Machine-learning estimates, not calculations

## α-Pt₂Si (112) on an orthorhombic YGe₃ (010) substrate
ML-predicted r²SCAN+rVV10 results
work of separation: 3.01 J/m²

## FeB-type ZrGe (110) on a perovskite NdRhO₃ (100) substrate
ML-predicted r²SCAN+rVV10 results
remark: this method failed a lab check: work of separation
work of separation: 3.49 J/m²

## cubic LaH₂ (111) on an orthorhombic ZrPtGe (101) substrate
ML-predicted r²SCAN+rVV10 results
work of separation: 2.16 J/m²

## cubic LaPb₃ (100) on a cubic Sc₃InN (110) substrate
ML-predicted r²SCAN+rVV10 results
work of separation: 1.62 J/m²

## orthorhombic SrCaGe (001) on a cubic Rb₂S (111) substrate
ML-predicted r²SCAN+rVV10 results
work of separation: 0.42 J/m²

## α-B₆O (0001) on a rhombohedral MgPdF₆ (011̄2) substrate
ML-predicted r²SCAN+rVV10 results
work of separation: 5.37 J/m²

## P63/mmc Ti2GaN(0001) on P21/m ZrTe3(001)
ML-predicted r²SCAN+rVV10 results
work of separation: 2.36 J/m²

## L21 Co₂FeSi (100) on an orthorhombic SiS₂ (110) substrate
ML-predicted r²SCAN+rVV10 results
remark: this method failed a lab check: work of separation
work of separation: 0.72 J/m²

## hexagonal WC (101̄1) on a cubic AcH₂ (111) substrate
ML-predicted r²SCAN+rVV10 results
work of separation: 2.64 J/m²

## hexagonal Cr₂AlC (0001) on a fcc Pt (110) substrate
ML-predicted r²SCAN+rVV10 results
work of separation: 5.5 J/m²

## Pm-3m Pd3Sn(100) on Pm-3m Ti3AlN(110)
ML-predicted r²SCAN+rVV10 results
work of separation: 4.44 J/m²

## monoclinic SrAl₄O₇ (001) on a chalcopyrite AgInTe₂ (110) substrate
ML-predicted r²SCAN+rVV10 results
work of separation: 0.95 J/m²

## hexagonal Re (101̄1) on a monoclinic NdNbO₄ (010) substrate
ML-predicted r²SCAN+rVV10 results
remark: this method failed a lab check: work of separation
work of separation: 1.7 J/m²

## tetragonal W₂B (211) on a bcc Cs (110) substrate
ML-predicted r²SCAN+rVV10 results
work of separation: 1 J/m²

## rhombohedral MoS₂ (0001) on a cubic Ge (100) substrate
ML-predicted r²SCAN+rVV10 results
work of separation: 0.44 J/m²

## AlB2-type YbSi₂ (112̄1) on a tetragonal HfH₂ (101) substrate
ML-predicted r²SCAN+rVV10 results
work of separation: 1.93 J/m²

## tetragonal Cu₂HgGeS₄ (103) on a tetragonal BaTiO₃ (110) substrate
ML-predicted r²SCAN+rVV10 results
work of separation: 0.7 J/m²

## cubic Mo₃Ga (111) on a rhombohedral NaYS₂ (0001) substrate
ML-predicted r²SCAN+rVV10 results
remark: this method failed a lab check: work of separation
work of separation: 1.21 J/m²

## film of Al₃Sc (111) on rock salt-type KCl (001)
ML-predicted r²SCAN+rVV10 results
remark: this method failed a lab check: a work of adhesion's change between two substrates
work of separation: 0.31 J/m²

## Fm-3m TiN(100) on P21 Te2O5(100)
ML-predicted r²SCAN+rVV10 results
remark: this method failed a lab check: work of separation
work of separation: 2.66 J/m²

## fcc Co (110) on an orthorhombic Ge₂ON₂ (010) substrate
ML-predicted r²SCAN+rVV10 results
remark: this method failed a lab check: work of separation
work of separation: 2.5 J/m²

## cubic HfN (100) on a cubic Mo₃Si (110) substrate
ML-predicted r²SCAN+rVV10 results
work of separation: 3.42 J/m²

## F-43m TmNiSb(110) on P63mc BeO(11-20)
ML-predicted r²SCAN+rVV10 results
work of separation: 0.77 J/m²

## film of CuAu (101) on fluorite-type CdF₂ (111)
ML-predicted r²SCAN+rVV10 results
remark: this method failed a lab check: a work of adhesion's change between two substrates
work of separation: 0.73 J/m²

## tetragonal TaP (101) on a rhombohedral Ti₅Al₂C₃ (0001) substrate
ML-predicted r²SCAN+rVV10 results
work of separation: 4.27 J/m²

## orthorhombic TiSi (001) on a rhombohedral SrZrN₂ (101̄4) substrate
ML-predicted r²SCAN+rVV10 results
remark: this method failed a lab check: work of separation
work of separation: 1.91 J/m²

## orthorhombic Ru₄Si₃ (001) on a scheelite-type CaZnF₄ (001) substrate
ML-predicted r²SCAN+rVV10 results
remark: this method failed a lab check: work of separation
work of separation: 0.71 J/m²

## AuCu3-type TmIn₃ (100) on an orthorhombic Rb₂PtS₂ (001) substrate
ML-predicted r²SCAN+rVV10 results
remark: this method failed a lab check: work of separation
work of separation: 0.48 J/m²

## Pm-3m LaPd3(110) on Fm-3m Rb2O(110)
ML-predicted r²SCAN+rVV10 results
remark: this method failed a lab check: work of separation
work of separation: 1.16 J/m²

## cubic LaAlO₃ (110) on an orthorhombic CaTiO₃ (100) substrate
ML-predicted r²SCAN+rVV10 results
work of separation: 3.34 J/m²

## cubic CoSi (110) on a hexagonal Co (101̄1) substrate
ML-predicted r²SCAN+rVV10 results
work of separation: 3.94 J/m²

## Im-3m Cr(110) on P6/mmm LaGa2(10-11)
ML-predicted r²SCAN+rVV10 results
work of separation: 2.66 J/m²